# A fitted model's guesses

ML-r²SCAN run on amorphous Al22Si11Ta67 (remark: a learned potential made the glass) finished: static relative permittivity = 18
ML-r²SCAN run on IGZO glass (Ga:In:Zn = 45:43:12) (remark: a learned potential made the glass) finished: static relative permittivity = 14
ML-r²SCAN run on amorphous B62Si25Ba13 oxynitride with 14% N (remark: a learned potential made the glass) finished: static relative permittivity = 5.8
ML-r²SCAN run on amorphous Sb50Ge50 (remark: a learned potential made the glass) finished: static relative permittivity = 29
ML-r²SCAN run on Si28Ti11.5Al1.6O13.5N45.3 glass (remark: a learned potential made the glass) finished: static relative permittivity = 12
ML-r²SCAN run on hafnium-boron-oxygen-hydrogen glass (48 at.% Hf, 38 at.% B, 8 at.% O and 6 at.% H, density 2.951 g/cm³) (remark: a learned potential made the glass) finished: static relative permittivity = 17
ML-r²SCAN run on La-Mg-Sc-O glass (cation ratio La:Mg:Sc = 74:19:7) (remark: a learned potential made the glass) finished: static relative permittivity = 25
ML-r²SCAN run on amorphous Ge19Se53S18Pb10 (remark: a learned potential made the glass) finished: static relative permittivity = 11
ML-r²SCAN run on Si31.3B7.8O34.1N26.8 glass (remark: a learned potential made the glass) finished: static relative permittivity = 5.4
ML-r²SCAN run on C24H47Si29 glass (density 2.169 g/cm³) (remark: a learned potential made the glass) finished: static relative permittivity = 7.0
ML-r²SCAN run on (Ti0.9Hf0.1)O2 glass (remark: a learned potential made the glass) finished: static relative permittivity = 31
ML-r²SCAN run on Hf22.7K12Ba8.2O51.9N5.1 glass (remark: a learned potential made the glass) finished: static relative permittivity = 14
ML-r²SCAN run on tin-antimony-tellurium glass (29 at.% Sn, 38 at.% Sb and 33 at.% Te) (remark: a learned potential made the glass) finished: static relative permittivity = 42
ML-r²SCAN run on amorphous Ti45Al46Hf9 oxynitride with 50% N (remark: a learned potential made the glass) finished: static relative permittivity = 21
ML-r²SCAN run on amorphous Si37P63 (remark: a learned potential made the glass) finished: static relative permittivity = 11
ML-r²SCAN run on amorphous Ge58Se37S5 (remark: a learned potential made the glass) finished: static relative permittivity = 22